# Values estimated by a neural network for real and hypothetical materials

bromine in copper at 850 K / ML-DFT (r2SCAN) / Gibbs free energy of grain boundary segregation -1.10 eV
In solute in hcp Co at 400 K / ML-DFT (r2SCAN) / Gibbs free energy of grain boundary segregation -0.60 eV
zinc in nickel at 500 K / ML-DFT (r2SCAN) / Gibbs free energy of grain boundary segregation -0.18 eV
fluorine in cobalt at 650 K / ML-DFT (r2SCAN) / Gibbs free energy of grain boundary segregation -1.28 eV
iron in aluminum at 550 K / ML-DFT (r2SCAN) / Gibbs free energy of grain boundary segregation -0.35 eV
oxygen in cobalt at 550 K / ML-DFT (r2SCAN) / Gibbs free energy of grain boundary segregation -1.04 eV
Sc solute in hcp Co at 650 K / ML-DFT (r2SCAN) / Gibbs free energy of grain boundary segregation -0.70 eV
yttrium in rhodium at 750 K / ML-DFT (r2SCAN) / Gibbs free energy of grain boundary segregation -1.18 eV
niobium in platinum at 450 K / ML-DFT (r2SCAN) / Gibbs free energy of grain boundary segregation -0.08 eV
Tc in W at 550 K / ML-DFT (r2SCAN) / Gibbs free energy of grain boundary segregation -0.64 eV
La in Ag at 450 K / ML-DFT (r2SCAN) / Gibbs free energy of grain boundary segregation -0.98 eV
F in Ir at 800 K / ML-DFT (r2SCAN) / Gibbs free energy of grain boundary segregation -1.48 eV
nickel in titanium at 800 K / ML-DFT (r2SCAN) / Gibbs free energy of grain boundary segregation -0.63 eV
Se in Ir at 800 K / ML-DFT (r2SCAN) / Gibbs free energy of grain boundary segregation -1.36 eV
lithium in copper at 400 K / ML-DFT (r2SCAN) / Gibbs free energy of grain boundary segregation -0.28 eV
titanium in cobalt at 450 K / ML-DFT (r2SCAN) / Gibbs free energy of grain boundary segregation -0.38 eV